# Learned estimates of DFT results for real and hypothetical materials

| Crystal | Symmetry | Case | Theory | Formation energy [eV] |
|---|---|---|---|---|
| ZnMn2Te4 | Fd-3m | neutral Mn vacancy, Mn-rich | ML-r2SCAN | 2.2 |
| RuSn$_4$ | P$\bar{1}$ | $\mathrm{V_{Sn}}^{0}$, Sn-rich | ML-r2SCAN | 1.3 |
| TmNi2P2 | I4/mmm | neutral point defect v_P, P-rich regime | ML-r2SCAN | 2.6 |
| Ni$_6$InTe$_8$ | Pc | $\mathrm{V_{Ni}}^{0}$, Ni-rich | ML-r2SCAN | 0.2 |
| RbNa$_2$Cu$_3$P$_2$ | R$\bar{3}$m | $\mathrm{V_{Rb}}^{0}$, Rb-rich | ML-r2SCAN | 1.8 |
| MgBa$_2$In | Fm$\bar{3}$m | $\mathrm{V_{Mg}}^{0}$, Mg-rich | ML-r2SCAN | 0.2 |
| Y2MgCd3Sb2Se4 | Pm | neutral Se vacancy, Se-rich | ML-r2SCAN+rVV10 | 3.9 |
| Sc$_2$Cr$_3$O$_{12}$ | Pbcn | $\mathrm{V_{O}}^{0}$, O-rich | ML-r2SCAN | 3.4 |